Estimated by a model fitted to DFT

## P6222 TaGe2(10-10) on Amm2 BaTiO3(010)
ML-estimated r2SCAN+rVV10 results
remark: this method failed a lab check: work of separation
W_sep: 1.8 J m-2

## tetrapalladium sulfide (100) deposited on copper tantalum selenide (110)
ML-estimated r2SCAN+rVV10 results
remark: this method failed a lab check: work of separation
W_sep: 1.5 J m-2

## CuPd (110) bonded to CrB-structured yttrium monosilicide (010)
ML-estimated r2SCAN+rVV10 results
remark: this method has passed no lab check, and failed one on pairs that react
W_sep: 3.2 J m-2

## Co2MnSi (111) deposited on tungsten mononitride (10-10)
ML-estimated r2SCAN+rVV10 results
W_sep: 3.2 J m-2

## Nb21S8 (100) deposited on TmIn3 (111)
ML-estimated r2SCAN+rVV10 results
W_sep: 2.2 J m-2

## indium tantalate (010) deposited on tantalum borate (110)
ML-estimated r2SCAN+rVV10 results
W_sep: 0.7 J m-2

## cobalt monoboride (001) deposited on sodium (100)
ML-estimated r2SCAN+rVV10 results
W_sep: 1.6 J m-2

## cubic tantalum nitride (100) deposited on SrMg (110)
ML-estimated r2SCAN+rVV10 results
W_sep: 1.5 J m-2

## Ir4Si5 (001) deposited on zirconium ditelluride (0001)
ML-estimated r2SCAN+rVV10 results
W_sep: 0.9 J m-2

## Fm-3m Al(111) on Pm-3m Ni3Si(100)
ML-estimated r2SCAN+rVV10 results
W_sep: 4.9 J m-2

## Pd(001) on WC-ended W2C(110) (ζ-Fe2N structure)
ML-estimated r2SCAN+rVV10 results
remark: this method has passed no lab check, and failed one on pairs that react
W_sep: 4.2 J m-2

## Nb3Se4 (11-20) deposited on Nb5Se4 (110)
ML-estimated r2SCAN+rVV10 results
W_sep: 0.6 J m-2